Surrogate-model predictions

crystal; theory; remark; work of separation [J/m²]
LaOCl(001) deposited on AlP(100); surrogate r2SCAN+rVV10; -; 0.34
FeAs2(101) deposited on CsN3(112); surrogate r2SCAN+rVV10; -; 0.58
P-3m1 ZrS2(0001) on Immm RbO(011); surrogate r2SCAN+rVV10; -; 0.44
Pnma TiSi(210) on R-3m LiPb(10-11); surrogate r2SCAN+rVV10; -; 1.31
P4/nmm ZrS(001) on Pbcn BiVO4(010); surrogate r2SCAN+rVV10; this method failed a lab check: work of separation; 1.44
P63/m Ti3Se4(10-10) on Pnma Sb2Se3(100); surrogate r2SCAN+rVV10; this method failed a lab check: work of separation; 0.9
V3Sn(110) deposited on Si(110); surrogate r2SCAN+rVV10; this method failed a lab check: work of separation; 4.9
P6/mmm YCu5(11-21) on P63/mmc MnTe(10-12); surrogate r2SCAN+rVV10; this method failed a lab check: work of separation; 1.67
Mg(10-10) deposited on La2GeI2(0001); surrogate r2SCAN+rVV10; this method failed a lab check: work of separation; 0.28
CaAg(010) deposited on Ta(110); surrogate r2SCAN+rVV10; -; 2.08
Au(100) deposited on Mo2B(211); surrogate r2SCAN+rVV10; -; 3.2
Ag(111) deposited on ZrTe3(001); surrogate r2SCAN+rVV10; -; 0.97